Neural-network predictions for materials that may not exist (not calculations).

crystal, symmetry, case, functional, energy of formation [eV]
Al4Sb3P, "P-43m, cubic", "neutral V_Al center, μ_Al at the Al-rich limit", ML-r2SCAN, 3.3
Hf6Al4GeTe2Pd14, "C2, monoclinic", "neutral V_Pd center, μ_Pd at the Pd-rich limit", ML-r2SCAN, 1.6
Sr2CoCuSn4, "Amm2, orthorhombic", "neutral V_Cu center, μ_Cu at the Cu-rich limit", ML-r2SCAN, 0.4
InNd3O6, "C2, monoclinic", "neutral V_Nd center, μ_Nd at the Nd-rich limit", ML-r2SCAN, 12.9